Calculated results with some random noise added

h-BN [P63/mmc], B on N's site next to C on N's site; approximate HSE06 hybrid DFT (remark: B_N–C_N(-3) may not be converged); transition level above valence band (-2/-3) 5.78 eV